Machine-learning estimates for known or invented materials.

Calculations on AuC₂GaMg₄ (No. 187) with ML-r²SCAN yield an atomic volume of 15.5 Å³ per atom.

With ML-r²SCAN, we obtain for LiSc₂Zn₃ (No. 123) a density of states at the Fermi energy of 0.569 per eV per atom.

With ML-r2SCAN and r2SCAN+rVV10, we obtain for Ag₃Cl₆Dy (No. 14) a highest polar LO phonon frequency of 278 cm-1.

Calculations on Br₅H₂PbPo₂Sc₂Tl₃ (No. 156) with ML-r2SCAN+rVV10 shifted to the HSE06 gap yield a direct absorption edge (α = 1 μm⁻¹) of 2.02 eV.